Compound, Symmetry, Method, Magnitude of the hydrostatic piezoelectric coefficient d_h [pC/N]
Ge16Bi2Se5S14, P213, ML-r2SCAN+rVV10 and r2SCAN, 1.37
triclinic Al2SrSiS6, "P1, triclinic", ML-r²SCAN, 6.58
trigonal HfGa5La3O14, "P321, trigonal", ML-r²SCAN, 0.02
SrCd4S5, I-4, ML-r2SCAN+rVV10 and r2SCAN, 0.00
tetragonal Ga2ZnGeN4, "I-42m, tetragonal", ML-r²SCAN, 0.00
hexagonal Sn12La2Ca3Na2Cs6, "P63mc, hexagonal", ML-r²SCAN, 1.10
orthorhombic Ca2AsN3, "Cmc21, orthorhombic", ML-r²SCAN, 6.11
rhombohedral Ga2CdS4, "R3m, rhombohedral", ML-r2SCAN+rVV10 and r2SCAN, 6.41
orthorhombic Cr2Y5O12, "Pmn21, orthorhombic", ML-r2SCAN+U and HSE06, 1.35
trigonal RuAl5La3O14, "P321, trigonal", ML-r²SCAN, 0.20
triclinic Ti2Sb2O7, "P1, triclinic", ML-r2SCAN+U and HSE06, 27.57
SNAS (NbAl3Sr3Si2O14), -, ML-r²SCAN, 0.06
cubic AgSb5S8, "F-43m, cubic", ML-r2SCAN+rVV10 and r2SCAN, 0.00
Gd12Ti2IrN2O29, I-4, ML-r2SCAN+U and HSE06, 0.67
hexagonal VGaAc3S7, "P63, hexagonal", ML-r2SCAN and HSE06, 13.22
HgSO4, Pmn21, ML-r²SCAN, 1.46
tetragonal AlBiNiSe4, "I-4, tetragonal", ML-r²SCAN, 0.97
hexagonal LuPO4, "P6422, hexagonal", ML-r²SCAN, 0.00
monoclinic In2Ag2SiO6, "Cc, monoclinic", ML-r²SCAN, 4.69
Li2AgSb, F-43m, ML-r²SCAN, 0.00
NaSmP2S6, P21, ML-r²SCAN, 3.84
monoclinic Ga3DyO6, "Cm, monoclinic", ML-r²SCAN, 9.08
monoclinic Ca2Si2AsP3, "C2, monoclinic", ML-r²SCAN, 0.70
CsNa3In4Te8, Cc, ML-r2SCAN+rVV10 and r2SCAN, 1.09